Wherever a method is named below, the value is a machine-learned estimate of what it would give, not a calculation or measurement. Some random noise has been added.

The short answer is that the ML-DFT-r2SCAN interfacial dopant segregation energy for substitutional phosphorus on the Ge site at the interface of Mo3Si on Ge (110) (remark: an idealized interface) is about -1.2 eV.
Going by ML-DFT-r2SCAN, the interfacial segregation energy for an interstitial chlorine atom sitting between the Rh2Ge (Co2Si type) film and the Ge (111) surface (remark: an idealized interface) should be about -2.4 eV.
With exchange and correlation described by ML-DFT-r2SCAN, the segregation energy for the indium-on-Si substitution at the buried interface of amorphous Ba0.8La0.2O1.1-covered Si (001) (remark: an idealized interface; a learned potential made the glass) is -0.7 eV.
ML-DFT-r2SCAN segregation energy per atom (most stable interface position minus a position inside the semiconductor) for the Er (hcp)/SiGe (001) heterointerface hosting substitutional aluminum (remark: an idealized interface): -0.4 eV.
The ML-DFT-r2SCAN functional places the segregation energy (negative when the best interface site is more stable than a site inside the semiconductor) for the selenium-on-Si substitution where W meets Si (110) (remark: an idealized interface) at -1.9 eV.
The value we adopt for the ML-DFT-r2SCAN interface segregation energy of selenium on the Si sublattice sitting between the amorphous Zr0.9Y0.1O1.95 film and the Si (001) surface (remark: an idealized interface; a learned potential made the glass) is -0.9 eV.
